Neural-network predictions for possibly hypothetical materials (not calculations):

When W6Mo5Mn (P-1) is calculated with ML-r2SCAN, the degree of transport spin polarisation is -15 %.